Estimated by a model fitted to DFT

Pd$_{2}$B(101) [Pnnm] deposited on TaS$_{2}$(0001) [P6$_{3}$/mmc] / surrogate r2SCAN+rVV10 / separation work: 1.18 J/m^2
SrN$_{2}$O$_{6}$(110) [Pa-3] deposited on BeTe(110) [F-43m] / surrogate r2SCAN+rVV10 / separation work: 0.41 J/m^2
BN(110) [F-43m] deposited on CaMg$_{2}$N$_{2}$(0001) [P-3m1] / surrogate r2SCAN+rVV10 / separation work: 0.9 J/m^2
TiGe$_{2}$(111) [Fddd] deposited on ScAlN$_{2}$(010) [Pmc2$_{1}$] [wurtzite (10-10)] / surrogate r2SCAN+rVV10 (remark: this method failed a lab check: work of separation) / separation work: 1.88 J/m^2
Nb$_{2}$Se$_{3}$(10-1) [P2$_{1}$/m] deposited on Nb$_{3}$Si(100) [P4$_{2}$/n] / surrogate r2SCAN+rVV10 / separation work: 1.86 J/m^2
TaNi$_{2}$(112) [I4/mmm] deposited on IrGe$_{4}$(10-11) [P3$_{1}$21] / surrogate r2SCAN+rVV10 / separation work: 4.02 J/m^2
Im-3m Ra(110) on I41/a BaWO4(112) / surrogate r2SCAN+rVV10 (remark: this method failed a lab check: work of separation) / separation work: 0.64 J/m^2
In(101) [I4/mmm] deposited on Hf(10-11) [P6$_{3}$/mmc] / surrogate r2SCAN+rVV10 / separation work: 2.89 J/m^2
C2/m NbAs2(20-1) on I41/a ZrGeO4(001) / surrogate r2SCAN+rVV10 (remark: this method failed a lab check: work of separation) / separation work: 0.97 J/m^2
Fm-3m TbTe(100) on Im-3m W(110) / surrogate r2SCAN+rVV10 / separation work: 2.13 J/m^2
La$_{2}$O$_{3}$(0001) [P-3m1] deposited on RbAgO(110) [I4/mmm] / surrogate r2SCAN+rVV10 / separation work: 0.44 J/m^2
Ni$_{3}$B(001) [Pnma] deposited on CaCd$_{2}$P$_{2}$(10-11) [P-3m1] / surrogate r2SCAN+rVV10 (remark: this method failed a lab check: work of separation) / separation work: 2.4 J/m^2
ZrMo$_{2}$(110) [Fd-3m] deposited on NaCl(110) [Fm-3m] / surrogate r2SCAN+rVV10 (remark: this method failed a lab check: work of separation) / separation work: 0.89 J/m^2
MgCu$_{2}$(100) [Fd-3m] deposited on ScAlO$_{3}$(100) [Pnma] / surrogate r2SCAN+rVV10 (remark: this method failed a lab check: work of separation) / separation work: 1.58 J/m^2
Pd$_{7}$Se$_{2}$(001) [P2$_{1}$/c] deposited on Th(100) [Fm-3m] / surrogate r2SCAN+rVV10 / separation work: 4.08 J/m^2
HfO$_{2}$(011) [Pbca] deposited on SrZnO$_{2}$(001) [Pnma] / surrogate r2SCAN+rVV10 / separation work: 2.2 J/m^2
Ru$_{2}$B$_{3}$(10-12) [P6$_{3}$/mmc] deposited on AlO$_{2}$H(100) [Pnma] / surrogate r2SCAN+rVV10 (remark: this method failed a lab check: work of separation) / separation work: 1.03 J/m^2
F-43m ZnS(110) on I4/mmm Sr3Ti2O7(001) / surrogate r2SCAN+rVV10 / separation work: 0.46 J/m^2
P-3m1 ZrSe2(0001) on Fd-3m Ag2MoO4(111) / surrogate r2SCAN+rVV10 / separation work: 0.51 J/m^2
Pt(111) [Fm-3m] deposited on CoGe(110) [C2/m] / surrogate r2SCAN+rVV10 / separation work: 3.62 J/m^2
P63/mmc ScTe(10-13) on I4/mcm Co2B(110) / surrogate r2SCAN+rVV10 / separation work: 3.51 J/m^2
R-3m RbTbS2(10-14) on I-42m Cu2CdSiTe4(110) / surrogate r2SCAN+rVV10 / separation work: 0.52 J/m^2
NdSe(100) [Fm-3m] deposited on Li$_{3}$PO$_{4}$(101) [Pnma] / surrogate r2SCAN+rVV10 (remark: this method failed a lab check: work of separation) / separation work: 0.84 J/m^2
PrCd(111) [Pm-3m] deposited on VIr$_{3}$(110) [Pm-3m] / surrogate r2SCAN+rVV10 / separation work: 3.99 J/m^2